Machine-learning estimates, not calculations

- Na(110) deposited on FeB-type ZrSi(111): ML-r2SCAN+rVV10 (remark: this method has passed no lab check, and failed one on pairs that react) interfacial work of separation 1.09 J/m2
- cubic Cu(110)/orthorhombic CaPtO$_3$(010) interface: ML-r2SCAN+rVV10 (remark: this method failed a lab check: work of separation) interfacial work of separation 3.12 J/m2